Calculated results with some random noise added

approximate r2SCAN gives Zr migration by the vacancy mechanism in La2O3 (space group P-3m1) (hexagonal, on La's site, paired with a vacancy of La, charge -2) an activation energy for migration (within the (0 0 1) plane) of 1.8 eV.

approximate HSE06 predicts that one O atom in an interstitial position adjacent to substitutional F on the O site in ferroelectric orthorhombic HfO2 (remark: the host may rearrange around F_O–O_i(+2)) has a complex binding energy, F_O(+1) + O_i(+1) → F_O–O_i(+2) of -0.35 eV.

approximate HSE06 gives Ge on Al's site next to a vacancy of Al in w-AlN a transition level for -1/-2 relative to the VBM of 2.62 eV.

approximate HSE06 predicts that F on the S sublattice immediately neighbouring the Cl_S substitutional defect in 2H-MoS2 (space group P63/mmc) has a 0/-1 ionization level above the VBM of 1.53 eV.

approximate HSE06 predicts that an As vacancy paired with the B vacancy in zinc-blende BAs (remark: v_As–v_B can rearrange into a lower defect) has a +1/0 thermodynamic level below the CBM of 1.8 eV.

approximate HSE06 predicts that interstitial oxygen paired with interstitial oxygen in HfZrO4 (space group Pc) (an ordered alloy) has a binding energy (positive if they attract) (between neutral defects) of -0.26 eV.

approximate HSE06 gives the nearest-neighbour pair of Ge at a site normally held by Al and substitutional F on the O site in alpha-Al2O3 (space group R-3c) (remark: some electrons of F_O–Ge_Al(-3) may be the host's own) a ε(0/-3) above the valence band maximum of 7.5 eV.

approximate HSE06 predicts that C replacing a N atom next to Mg replacing a B atom in cubic BN has a binding energy (Fermi level at the conduction band's bottom) of -2.35 eV.

approximate HSE06 predicts that the La_Zr-Si_Zr complex in monoclinic ZrO2 (remark: the host may rearrange around La_Zr–Si_Zr(+1)) has a transition level above valence band (+1/0) of 0.65 eV.

approximate HSE06 gives an interstitial H atom in the first coordination shell of interstitial N in 4H-SiC (remark: N_i can rearrange into a lower defect) a binding energy with the Fermi level at the valence band's top of 0.61 eV.

approximate HSE06 gives the Hf_In-O_i complex in crystalline InGaZnO4, with Ga and Zn ordered in rows a +2/+1 ionization level above the VBM of 0.7 eV.

approximate HSE06 gives Sc substituting for Ga paired with a vacant N site in wurtzite GaN (space group P63mc) a transition level above valence band (+2/+1) of 0.15 eV.

approximate HSE06 gives arsenic migration by the interstitial mechanism in Ga2O3 (space group C2/m) (β-phase, charge +3) a kinetic barrier to long-range diffusion (along [0 1 0]) of 1.03 eV.

approximate HSE06 gives a H atom at an interstitial site beside a V_Se vacancy in zinc-blende ZnSe a ε(+1/-1) − E_V of 2.1 eV.

approximate HSE06 gives La in interstitial configuration [+3] in GaSb (zinc-blende) a long-range migration barrier (in all three dimensions) of 1.1 eV.

approximate HSE06 predicts that N occupying one C site in the first coordination shell of the P_C substitutional defect in C (space group Fd-3m) has a binding energy associated with N_C(-1) + P_C(+1) → N_C–P_C(0) of 2.24 eV.

approximate HSE06 gives a vacant Si site beside Pt in place of one Si atom in Si-I a defect-pair binding energy for Pt_Si(-1) + v_Si(-1) → Pt_Si–v_Si(-2) of 4.11 eV.

approximate HSE06 gives the Mg_Ga-Si_As pair in zinc-blende GaAs (space group F-43m) a (0/-1) level measured from the valence band maximum of 0.35 eV.

approximate HSE06 gives the first-neighbour pair formed by In substituting for Zn and the Sn_Zn substitutional defect in wurtzite ZnO a E(+2/+1) − E_VBM of 1.84 eV.

approximate HSE06 gives the Si_In-Si_In pair in bixbyite In2O3 (space group Ia-3) a binding energy with the Fermi level at the conduction band's bottom of 0.51 eV.

approximate r2SCAN predicts that interstitial Cl carrying total charge +1 in ZrSiO4 (zircon-type) has an energy barrier for diffusion (excluding formation) (along [0 0 1]) of 0.28 eV.

approximate HSE06 gives the 1NN complex of the Na_Cu substitutional defect with substitutional Mg on the Cu site in cuprite Cu2O a defect-pair binding energy for Mg_Cu(+1) + Na_Cu(0) → Mg_Cu–Na_Cu(+1) of 0.95 eV.

approximate HSE06 gives Bi on Ge's site next to interstitial H in Ge-I a stabilization energy of the pair in Bi_Ge(+1) + H_i(-1) → Bi_Ge–H_i(0) of 1.23 eV.

approximate HSE06 predicts that a K interstitial beside a B_Si substitution in low quartz (SiO2) (remark: the host may rearrange around B_Si–K_i(-2); some electrons of B_Si–K_i(-2) may be the host's own) has a 0/-2 level, VBM-referenced of 7.83 eV.

approximate HSE06 predicts that a vacant N site beside O substituting for N in β-Si3N4 (space group P63/m) has a (0/-1) level measured from the valence band maximum of 4.29 eV.

approximate HSE06 predicts that interstitial In in charge state +1 in SiGe (space group F-43m) (ordered zinc-blende) (remark: In r2SCAN the search met a form with two or more host atoms on other elements' sites, 1.3 eV under the path's top) has a migration barrier (in all three dimensions) of 1.85 eV.